ML-r2SCAN gives a neutral N vacancy in NdGaN in P4/nmm (N-rich) a formation energy E$_f$ of 2.48 eV.
ML-r2SCAN+rVV10 predicts that a neutral vacant cesium site (VCs) in CsSn$_2$F$_5$ in I4/mcm (under cesium-rich conditions) has a formation energy E$_f$ of 5.47 eV.